Compound	Symmetry	Method	Result
tetragonal K3Cd2F7	I4/mmm, No. 139	ML-r²SCAN and r²SCAN+rVV10	static k value 9.8
tetragonal SrCoN2	I-42d, No. 122	ML-DFT (r2SCAN)	Drude plasma frequency calculated with r2SCAN 1.46 eV
Pnma SrV2O6(001) on Fd-3m ZnGa2O4(111), fit 2	-	ML-r²SCAN+rVV10 with HSE06 band edges	VBM of the film relative to the substrate -1.09 eV
Cu(NO3)2	R-3	ML-DFT (r2SCAN)	hole effective mass 6.2 mₑ